These calculated values have been blurred a little, so none is exact.

When Ga migration by the vacancy mechanism in MgO (Fm-3m, rock-salt, on Mg's site, paired with a vacancy of Mg, charge -1) is treated with approximate HSE, the top of the highest hop in which the guest moves is about 1.82 eV.
Here the top of the highest hop in which the guest moves for vacancy-mediated Sc diffusion on the Ti sublattice in TiO₂ (I4₁/amd, anatase, q = -5) (remark: The guest and the vacancy have formal charges of one sign, so they may repel, and be kept together only by the definition) is given by approximate r²SCAN as about 2.3 eV.
Note on vacancy-mediated La diffusion on the Sn sublattice in SnO₂ (P4₂/mnm, rutile, q = -5) (remark: The guest and the vacancy have formal charges of one sign, so they may repel, and be kept together only by the definition): top of the highest hop in which the guest moves with approximate HSE is 1.19 eV.
The entry for Al migration by the vacancy mechanism in Ni (Fm-3m, fcc, on Ni's site, paired with a vacancy of Ni) records the approximate r²SCAN top of the highest hop in which the guest moves as 1.06 eV.
Within the approximate r²SCAN approximation, the top of the highest hop in which the guest moves for vacancy-mediated F diffusion on the O sublattice in ZrSiO₄ (I4₁/amd, zircon-type, q = +1) (remark: At the highest saddle the closed shell isn't the lowest electronic state) takes the value 4.0 eV.
The approximate r²SCAN prediction for the top of the highest hop in which the guest moves of vacancy-mediated Ga diffusion on the Al sublattice in AlAs (F4̄3m, zinc-blende, q = -3) is 1.80 eV.
Checked the approximate HSE top of the highest hop in which the guest moves for S migration by the vacancy mechanism in SiC (F-43m, 3C, on Si's site, paired with a vacancy of Si, charge 0, unpaired electrons: 2) and got about 1.5 eV.
In this work, the top of the highest hop in which the guest moves for Mn migration by the vacancy mechanism in TaN (P-6m2, WC-type, on Ta's site, paired with a vacancy of Ta) at the approximate r²SCAN level is about 1.9 eV.
Turning to vacancy-mediated S diffusion on the O sublattice in HfO₂ (Pca2₁, polar orthorhombic, q = 0) (remark: At the highest saddle the closed shell isn't the lowest electronic state), the approximate HSE top of the highest hop in which the guest moves amounts to about 2.2 eV.
Q: What is the approximate r²SCAN top of the highest hop in which the guest moves for vacancy-mediated Zr diffusion on the Al sublattice in AlN (P6₃mc, wurtzite, q = -2)? A: about 1.4 eV.
For vacancy-mediated Mn diffusion on the Au sublattice in Au (Fm3̄m, fcc), the top of the highest hop in which the guest moves at the approximate r²SCAN level of theory is about 0.71 eV.
When S migration by the vacancy mechanism in SiO2 (P3221, α-quartz, on O's site, paired with a vacancy of O, charge 0) (remark: At the highest saddle the closed shell isn't the lowest electronic state) is treated with approximate r²SCAN, the top of the highest hop in which the guest moves is 3.90 eV.
Modelling vacancy-mediated Cl diffusion on the O sublattice in GeO₂ (P4₂/mnm, rutile, q = +3) (remark: The guest and the vacancy have formal charges of one sign, so they may repel, and be kept together only by the definition) with approximate HSE, one finds that the top of the highest hop in which the guest moves is about 0.4 eV.
In approximate r²SCAN, the top of the highest hop in which the guest moves associated with F migration by the vacancy mechanism in SiO2 (P3221, α-quartz, on O's site, paired with a vacancy of O, charge +1) (remark: r2SCAN's barrier changed by +0.31 eV from the smaller supercell to the larger, so it may not be converged in the cell's size; The r2SCAN search in 72 sites also met a path whose top is at only about 4.1 eV; At the highest saddle the closed shell isn't the lowest electronic state) is 4.59 eV.
System: vacancy-mediated Zr diffusion on the Al sublattice in AlN (P6₃mc, wurtzite, q = -2); functional: approximate HSE; top of the highest hop in which the guest moves: 1.27 eV.
